ML estimates:

tetragonal Ta₃Ag₄Sn₂Mo₃Au₂ (I4/m, tetragonal)
functional: ML-DFT-r2SCAN
shear modulus: 50 GPa

Fe(110) on La₂SiO₅(1̄01)
functional: ML-r2SCAN+rVV10
remark: this method failed a lab check
work of separation: 1.31 J/m²

orthorhombic Sc₂InSe₄ (Cmcm, orthorhombic)
functional: ML-r2SCAN+rVV10
plasma frequency: 1.79 eV

hexagonal Na₃P(0001) covered by pyrochlore Gd₂Ti₂O₇(100), coincidence cell 2
functional: ML-r2SCAN+rVV10 with HSE06 band edges
remark: 4f levels left out
valence offset (film less substrate): -2.90 eV